LuScPd in Pnma; ML-r²SCAN; interband part of Im ε(ω) at a photon energy of 3 eV: 9
Ta5Mo in Cmmm; ML-r²SCAN; interband part of Im ε(ω) at a photon energy of 3 eV: 18
NiRhPd in P321; ML-r²SCAN; interband part of Im ε(ω) at a photon energy of 3 eV: 13
CeNdAs4C2 in P-6; ML-r²SCAN; interband part of Im ε(ω) at a photon energy of 3 eV: 11